{"formula": "ScNiCoAl", "sg": "P4mm", "xc": "ML-r2SCAN", "absorptive part of the interband relative permittivity at 1 eV": 21.8}
{"formula": "RaLa4Se5", "sg": "I4/mmm", "xc": "ML-r2SCAN+rVV10", "absorptive part of the interband relative permittivity at 1 eV": 4.09}
{"formula": "LaMoPt2Cu", "sg": "I-4m2", "xc": "ML-r2SCAN", "absorptive part of the interband relative permittivity at 1 eV": 35.2}
{"formula": "LaTa2N2", "sg": "C2/c", "xc": "ML-r2SCAN", "absorptive part of the interband relative permittivity at 1 eV": 25.1}
{"formula": "Pd2RhIn8", "sg": "P4/mmm", "xc": "ML-r2SCAN", "absorptive part of the interband relative permittivity at 1 eV": 33.7}
{"formula": "Sr10Ga9Ag21", "sg": "Amm2", "xc": "ML-r2SCAN", "absorptive part of the interband relative permittivity at 1 eV": 38.7}
{"formula": "DyRuBeSi", "sg": "P21/m", "xc": "ML-r2SCAN", "absorptive part of the interband relative permittivity at 1 eV": 27.8}
{"formula": "Sc4MoSnB8Sb", "sg": "P3m1", "xc": "ML-r2SCAN", "absorptive part of the interband relative permittivity at 1 eV": 29.7}
{"formula": "CeEr4Co3", "sg": "P4/mbm", "xc": "ML-r2SCAN", "absorptive part of the interband relative permittivity at 1 eV": 37.4}
{"formula": "CaLuIn2Te4", "sg": "P2/m", "xc": "ML-r2SCAN+rVV10", "absorptive part of the interband relative permittivity at 1 eV": 2.73}
{"formula": "YLi5As", "sg": "P4/mmm", "xc": "ML-r2SCAN", "absorptive part of the interband relative permittivity at 1 eV": 15.1}
{"formula": "TiZrPd2", "sg": "I-4m2", "xc": "ML-r2SCAN", "absorptive part of the interband relative permittivity at 1 eV": 42.5}
{"formula": "La2NiGa10", "sg": "I4/mmm", "xc": "ML-r2SCAN", "absorptive part of the interband relative permittivity at 1 eV": 42.3}
{"formula": "Ti4FeW5", "sg": "P4/mmm", "xc": "ML-r2SCAN", "absorptive part of the interband relative permittivity at 1 eV": 42.1}
{"formula": "LaMnCuAl5", "sg": "Imm2", "xc": "ML-r2SCAN", "absorptive part of the interband relative permittivity at 1 eV": 37.8}
{"formula": "Hf2CuPt3", "sg": "R-3m", "xc": "ML-r2SCAN", "absorptive part of the interband relative permittivity at 1 eV": 29.0}